Surrogate-model predictions for known or invented materials (not calculations)

With ML-r²SCAN+rVV10 with HSE06 band edges, we obtain for rhombohedral boron(10-11)/hexagonal gallium(II) sulfide (0001) a valence offset (film less substrate) of 1.1 eV.
With ML-r²SCAN+rVV10 with HSE06 band edges, we obtain for rhombohedral RbLaO2(0001)/high-temperature hexagonal barium aluminate (10-10), lattice match 2 a valence offset (film less substrate) of 2.6 eV.
Calculations on cubic xenon(110)/orthorhombic zinc monoarsenide (001) with ML-r²SCAN+rVV10 with HSE06 band edges yield a valence offset (film less substrate) of -3.5 eV.
With ML-r²SCAN+rVV10 with HSE06 band edges, we obtain for tetragonal barium ditelluride (101)/cubic calcium oxide (100), lattice match 2 a valence offset (film less substrate) of 1.8 eV.
With ML-r²SCAN+rVV10 with HSE06 band edges, we obtain for orthorhombic magnesium germanium nitride (100)/tetragonal lead titanate (100) a valence offset (film less substrate) of 0.2 eV.
Calculations on hexagonal SrIn2P2(0001)/hexagonal zinc sulfide (0001)B with ML-r²SCAN+rVV10 with HSE06 band edges yield a valence offset (film less substrate) of 1.8 eV.
Calculations on trigonal magnesium bromide (0001)/rhombohedral ferric oxide (0001) with ML-r²SCAN+rVV10 with HSE06 band edges yield a valence offset (film less substrate) of -2.0 eV.
Calculations on cubic sodium fluoride (100)/monoclinic zirconium trisulfide (001) with ML-r²SCAN+rVV10 with HSE06 band edges yield a valence offset (film less substrate) of -1.9 eV.
Calculations on palmierite-type Ba3P2O8(0001)/rhombohedral magnesium carbonate (10-14) with ML-r²SCAN+rVV10 with HSE06 band edges yield a valence offset (film less substrate) of 2.4 eV.
Calculations on Pnma BaCu2S2(100) on P63/mmc BaAgSb(10-10) with ML-r²SCAN+rVV10 with HSE06 band edges yield a valence offset (film less substrate) of -1.3 eV.
With ML-r²SCAN+rVV10 with HSE06 band edges, we obtain for cubic lead fluoride (111)/orthorhombic GeAsSe(001) a valence offset (film less substrate) of -1.3 eV.
Calculations on monoclinic gallium oxide (100)/cubic strontium chloride (111) with ML-r²SCAN+rVV10 with HSE06 band edges yield a valence offset (film less substrate) of -0.1 eV.
With ML-r²SCAN+rVV10 with HSE06 band edges, we obtain for R-3m RbSmO2(10-14) on F-43m SiGe(110) (remark: 4f levels left out) a valence offset (film less substrate) of -2.3 eV.
Calculations on P63/mmc AgCoO2(10-14) on F-43m AlAs(110) with ML-r²SCAN+rVV10 with HSE06 band edges yield a valence offset (film less substrate) of -0.9 eV.
With ML-r²SCAN+rVV10 with HSE06 band edges, we obtain for rhombohedral boron(10-11)/monoclinic Ga4GeO8(20-1) a valence offset (film less substrate) of 3.6 eV.
With ML-r²SCAN+rVV10 with HSE06 band edges, we obtain for rhombohedral AgScO2(01-12)/cubic rubidium auride oxide (110), lattice match 2 a valence offset (film less substrate) of -2.1 eV.